Machine-learning estimates for real and hypothetical materials

We ran ML-r2SCAN+rVV10 with HSE06 band edges on Se on Ga's site in Zn3Ga2Se6 in R3 (in the growth that favours it most) (remark: further charges may be stable) and found that its defect formation energy at the valence band maximum (q = 0) is 1.71 eV.
When Pb$_6$IrGa$_3$AlO$_{15}$ in No. 38 is calculated with ML-DFT-r2SCAN, the absorption cross section per particle volume (C$_{abs}$/V) for a small sphere immersed in water, 400 to 700 nm is 4.79 μm²/μm³.